Machine-learning estimates, not calculations

pyrochlore Ca₂Ta₂O₇ (110)/cubic CdSe (110) was studied in estimated r2SCAN+rVV10, where its work of separation equals 0.4 J/m². cubic LaRh₂ (110)/cubic Si (110) was studied in estimated r2SCAN+rVV10 (remark: this method failed a lab check: work of separation), where its work of separation equals 3.7 J/m².